# Machine-learning estimates for possibly hypothetical materials

ML-r²SCAN run on CuS/GaN(0001) Schottky contact finished: interface energy = 1.45 J m-2